According to ML-r2SCAN, Sc3Zn3CuSn3Pt10 (F-43m, #216) has a reflectivity (633 nm) of 57.6 %.

At the ML-r2SCAN level, CrRhPt4 (P4/mmm, #123) shows a reflectivity (633 nm) of 72.8 %.

At the ML-r2SCAN level, TeFeB (Pnma, #62) shows a reflectivity (633 nm) of 45.3 %.

According to ML-r2SCAN, Sc5AlGaSn5 (P6_3/mmc, #194) has a reflectivity (633 nm) of 55.4 %.

At the ML-r2SCAN+rVV10 level, Ba3Ca2Bi4 (C2/m, #12) shows a reflectivity (633 nm) of 37.6 %.

At the ML-r2SCAN level, Se2RuPd (P4/mmm, #123) shows a reflectivity (633 nm) of 50.4 %.

At the ML-r2SCAN level, Ca4Zn5Zr (P4/mmm) shows a reflectivity (633 nm) of 54.9 %.

At the ML-r2SCAN+rVV10 level, MnBi13Te8Se2 (P-3m1, #164) shows a reflectivity (633 nm) of 62.0 %.

At the ML-r2SCAN level, Sr8Pt2In (C2/m, #12) shows a reflectivity (633 nm) of 58.9 %.

According to ML-r2SCAN, Sr2ScRh4As3 (P-4m2, #115) has a reflectivity (633 nm) of 44.4 %.

According to ML-r2SCAN, YSc3C2Te2 (P3m1, #156) has a reflectivity (633 nm) of 40.2 %.

At the ML-r2SCAN level, ScMn6Al6 (Imm2) shows a reflectivity (633 nm) of 55.3 %.

According to ML-r2SCAN, Ca4Ir5Al (Fm-3c, #226) has a reflectivity (633 nm) of 61.9 %.

According to ML-r2SCAN, Sr6RhO8 (Fm-3m, #225) has a reflectivity (633 nm) of 12.7 %.

At the ML-r2SCAN level, Y3Au7Mg3 (P6_3/m, #176) shows a reflectivity (633 nm) of 66.1 %.

According to ML-r2SCAN, ReMnRh6 (P4/mmm) has a reflectivity (633 nm) of 70.8 %.

At the ML-r2SCAN level, Sc3Mn2Ge3 (Cmcm, #63) shows a reflectivity (633 nm) of 48.3 %.

At the ML-r2SCAN level, LaY3Al7 (R-3c, #167) shows a reflectivity (633 nm) of 58.6 %.

According to ML-r2SCAN, LaAuZnGa2 (I-4m2, #119) has a reflectivity (633 nm) of 51.4 %.

At the ML-r2SCAN+rVV10 level, Na4Y2Te3AuSe2 (I-4m2, #119) shows a reflectivity (633 nm) of 17.3 %.

At the ML-r2SCAN level, Fe6IrAu (P4/mmm, #123) shows a reflectivity (633 nm) of 61.5 %.

At the ML-r2SCAN level, Zr3Cu4Sn4 (Immm, #71) shows a reflectivity (633 nm) of 50.3 %.

At the ML-r2SCAN level, Ti2NSe (R-3m, #166) shows a reflectivity (633 nm) of 54.5 %.

At the ML-r2SCAN level, ZrTiRhAs (P-6m2, #187) shows a reflectivity (633 nm) of 51.1 %.